CaLa3Pt8 (R3m), Pt and La on each other's sites, charge: 0 | ML-r²SCAN | energy to exchange two nearby atoms: 3.41 eV
Pd2Ta (Pnma), Ta and Pd on each other's sites, charge: 0 | ML-r²SCAN | energy to exchange two nearby atoms: 1.57 eV
Ca3ScAlSb4 (Pnma), Sc/Ca site exchange, charge: 0 | ML-r²SCAN | energy to exchange two nearby atoms: 0.93 eV
TlPo2Se3 (P-3m1), Po/Tl site exchange, charge: 0 | ML-r²SCAN | energy to exchange two nearby atoms: 0.35 eV
VIr3 (Pm-3m), V and Ir on each other's sites, charge: 0 | ML-r²SCAN | energy to exchange two nearby atoms: 1.60 eV
Pd5InAs (P4/mmm), In/Pd site exchange, charge: 0 | ML-r²SCAN | energy to exchange two nearby atoms: 2.23 eV
Ni2SnSe3 (P21), Ni/Sn site exchange, charge: 0 | ML-r²SCAN | energy to exchange two nearby atoms: 2.01 eV
CoSi (Pnma), Co/Si site exchange, charge: 0 | ML-r²SCAN | energy to exchange two nearby atoms: 3.60 eV
ordered BaTe0.5Se0.5 (Cc), Ba/Se site exchange, charge: 0 | ML-r2SCAN+rVV10 | energy to exchange two nearby atoms: 7.72 eV
ZnMoTeO6 (P21212), Te/Zn site exchange, charge: 0 | ML-r2SCAN+rVV10 | energy to exchange two nearby atoms: 2.19 eV
NF3 (Pa-3), F/N site exchange, charge: 0 | ML-r²SCAN | energy to exchange two nearby atoms: 2.77 eV
La2SnS (Cmcm), La/Sn site exchange, charge: 0 | ML-r²SCAN | energy to exchange two nearby atoms: 4.16 eV
TlRuO3 (Fd-3m), Tl/Ru site exchange, charge: 0 | ML-r²SCAN | energy to exchange two nearby atoms: 3.04 eV
MnCu (P4/nmm), Cu/Mn site exchange, charge: 0 | ML-r²SCAN | energy to exchange two nearby atoms: 0.16 eV
Nb12Sn3Sb (Pmmm), Sb and Sn on each other's sites, charge: 0 | ML-r²SCAN | energy to exchange two nearby atoms: -0.02 eV
Zr6Au7 (R-3m), Zr and Au on each other's sites, charge: 0 | ML-r²SCAN | energy to exchange two nearby atoms: 1.26 eV